alpha-chromium metal, Ge at infinite dilution
functional: ML-r²SCAN
heat of solution from its element: 0.01 eV

amorphous aluminum zirconium oxide (Zr/(Al+Zr) = 0.31)
functional: ML-r²SCAN
remark: a learned potential made the glass
static dielectric constant: 13.1

TiSn on HfO$_2$
functional: ML-r²SCAN
remark: a learned potential made the glass
unrelaxed work of separation: 1.57 J/m²

Ba$_3$Re$_8$P$_8$ in No. 79
functional: ML-HSE
estimated band gap: 0.00 eV

AcGeSbO$_6$ in No. 149
functional: ML-PBE0
estimated band gap: 6.07 eV

Hf$_2$Zr$_{30}$In$_{10}$Pd$_3$ in No. 2
functional: ML-r²SCAN
plasma frequency: 1.80 eV

K3Hf2Sn3Te9 in P-42m
functional: ML-r²SCAN
bulk modulus: 23.1 GPa

Mg$_2$MnZrO$_6$ in No. 146
functional: ML-r²SCAN, with HSE06's ε∞
static dielectric constant: 17.3

CsTlCdIn$_2$F$_{12}$ in No. 13
functional: ML-r²SCAN
electron effective mass: 0.67 m_e

hexagonal C (0001) with a Bi$_2$O$_2$Se (112) overlayer
functional: ML-r²SCAN+rVV10
remark: this method failed a lab check
work of separation: 0.34 J/m²

Sr$_2$InSi$_6$As$_5$Pt$_{10}$ in No. 71
functional: ML-r²SCAN
bulk modulus: 140 GPa

R-3m Bi2Te2S(0001) on F-43m GaP(111)B
functional: ML-r²SCAN+rVV10
remark: this method failed a lab check
work of separation: 0.38 J/m²

As2Cd4O9 in P-3c1, O vacancy
functional: ML-HSE
remark: further charges may be stable
transition level above valence band (+1/0): 2.20 eV

Cu2ZnSnSeS3 in P1, N on S's site
functional: ML-HSE
remark: further charges may be stable
transition level above valence band (0/-1): 0.27 eV

Mg$_2$CdHg$_2$Te$_5$ in No. 119
functional: ML-r²SCAN+rVV10
mean lattice thermal conductivity with one isotope of each element at 300 K by the Boltzmann equation in r2SCAN: 0.79 W/(m K)

C$_8$H$_8$N$_2$O$_2$S$_4$Zn in No. 2
functional: ML-r²SCAN+rVV10
estimated band gap: 2.86 eV